Estimated by a model fitted to DFT

## GaN, pair made of a K interstitial and As incorporated on the N sublattice (Kᵢ–As_N)
surrogate DFT-HSE06 results
binding energy for neutral pair from neutral constituents (positive = bound): 0.19 eV

## InP, pair made of Li incorporated on the In sublattice and Cd incorporated on the In sublattice (LiIn–CdIn)
estimated DFT-HSE06 results
binding energy for Cd_In⁻ + Li_In⁻ → (Cd_In–Li_In)²⁻ (positive = bound): -0.1 eV